Machine-learning estimates for materials that may not exist:

- Li12Na3KSi4O16 [I4/m]: ML-DFT-r2SCAN infrared intensity sum 16831 km/mol
- Li2CuN4O12 [P-1]: ML-r2SCAN and HSE06 infrared intensity sum 9718 km/mol
- ZnNd2HgO5 [I4/mcm]: ML-DFT-r2SCAN infrared intensity sum 6660 km/mol
- AlZn2NaTe4 [I-4]: ML-r2SCAN and HSE06 infrared intensity sum 1553 km/mol
- GaNaO2 [P41212]: ML-DFT-r2SCAN infrared intensity sum 1613 km/mol
- MgBaTe2 [R-3m]: ML-r2SCAN+rVV10 and r2SCAN infrared intensity sum 1182 km/mol
- AlBiF5 [C2/c]: ML-r2SCAN and HSE06 infrared intensity sum 3028 km/mol
- VAgCaO4 [Cmcm]: ML-DFT-r2SCAN infrared intensity sum 5156 km/mol
- VYO4 [Cmcm]: ML-DFT-r2SCAN infrared intensity sum 6485 km/mol
- In5CsS8 [P-42m]: ML-r2SCAN+rVV10 and r2SCAN infrared intensity sum 3869 km/mol
- Ra2CuWO6 [I4/mmm]: ML-r2SCAN and HSE06 infrared intensity sum 10306 km/mol
- Sc2C3N6 [R-3c]: ML-DFT-r2SCAN infrared intensity sum 22729 km/mol
- Nd2O2CN2 [P-3m1]: ML-DFT-r2SCAN infrared intensity sum 8170 km/mol
- HfCuF6 [P-1]: ML-r2SCAN and HSE06 infrared intensity sum 2513 km/mol
- RaZnBO3F [P-6]: ML-DFT-r2SCAN infrared intensity sum 4197 km/mol
- BiBO2Te [Cmc21]: ML-DFT-r2SCAN infrared intensity sum 6961 km/mol
- NaAs [P212121]: ML-DFT-r2SCAN infrared intensity sum 225 km/mol
- PbCs4F6 [R-3c]: ML-r2SCAN+rVV10 and r2SCAN infrared intensity sum 2131 km/mol
- C14H9MnO7 [P-1]: ML-DFT-r2SCAN infrared intensity sum 11974 km/mol
- Ba2PN3 [C2/c]: ML-DFT-r2SCAN infrared intensity sum 7488 km/mol
- Ga5La3CO14 [P321]: ML-DFT-r2SCAN infrared intensity sum 17640 km/mol
- GaYO3 [C2/c]: ML-DFT-r2SCAN infrared intensity sum 3545 km/mol
- BaCa2Sb2 [P-3m1]: ML-r2SCAN+rVV10 and r2SCAN infrared intensity sum 973 km/mol
- CaZnSi2O6 [C2/c]: ML-DFT-r2SCAN infrared intensity sum 7034 km/mol
- Ga3Sr5AsO12 [P21/c]: ML-DFT-r2SCAN infrared intensity sum 13424 km/mol
- Al5Ca9Sr6As6P9 [P21/c]: ML-DFT-r2SCAN infrared intensity sum 10822 km/mol
- CoGaFeO4 [C2]: ML-DFT-r2SCAN infrared intensity sum 4643 km/mol
- AcF3 [P63/m]: ML-r2SCAN+rVV10 and r2SCAN infrared intensity sum 1020 km/mol
- Ag4B6MoPd6O20 [Immm]: ML-DFT-r2SCAN infrared intensity sum 21405 km/mol
- Sr3Ir2H12 [P-3m1]: ML-DFT-r2SCAN infrared intensity sum 11784 km/mol
- YSO5H [P21/c]: ML-DFT-r2SCAN infrared intensity sum 5396 km/mol